Surrogate-model predictions

{"formula": "monoclinic Cu₆Sn₅(100)/cubic Sc₄C₃(110) interface", "xc": "surrogate r2SCAN+rVV10", "remark": "this method failed a lab check: work of separation", "work per unit area to separate the interface into two free surfaces [J/m²]": 2.4}